Surrogate-model predictions

According to surrogate r2SCAN+rVV10, Fd-3m Bi2Ru2O7(100) on Cmce Bi2TeO6(010) (remark: this method failed a lab check: work of separation) has a work of separation of 1.42 J/m2.

According to surrogate r2SCAN+rVV10, K(110) in contact with PdSi(111) (remark: this method has passed no lab check, and failed one on pairs that react) has a work of separation of 1.26 J/m2.

According to surrogate r2SCAN+rVV10, P63/mmc Nb4AlC3(0001) on Pmmn Ag3Sn(100) has a work of separation of 3.55 J/m2.

According to surrogate r2SCAN+rVV10, Pm-3m ThTe(110) on I4/m Hf5Te4(110) has a work of separation of 1.32 J/m2.

At the surrogate r2SCAN+rVV10 level, CaAgP(10-10)/BaTe(100) shows a work of separation of 0.81 J/m2.

According to surrogate r2SCAN+rVV10, Al(111)/Pt$_3$Ge(101) has a work of separation of 3.64 J/m2.

At the surrogate r2SCAN+rVV10 level, Pt$_3$Si(11-1)/Al(100) shows a work of separation of 3.68 J/m2.

At the surrogate r2SCAN+rVV10 level, PtTe$_2$(0001)/GaP(110) (remark: this method failed a lab check: work of separation) shows a work of separation of 0.34 J/m2.